Surrogate-model predictions

A nearest-neighbor pair of interstitial Co and a vacancy on the Si site in 4H-SiC was studied in ML-estimated HSE06, where its binding energy of the complex formed via v_Si(-1) + Co_i(+1) → v_Si–Co_i(0) equals 3.42 eV.
Within surrogate HSE06, manganese in place of one tin atom paired with interstitial nitrogen in α-SnO is found to have a Fermi-level-dependent binding energy at the conduction band's bottom of 0.55 eV.